Compound & Functional & Remark & Formation energy [eV/atom] \\
\hline
amorphous Si71Sc15Mg14 oxynitride with 15% N & ML-r²SCAN & a learned potential made the glass & -2.7 \\
glassy BaGaTaOx (Ba:Ga:Ta = 67:27:6) & ML-r²SCAN & a learned potential made the glass & -2.7 \\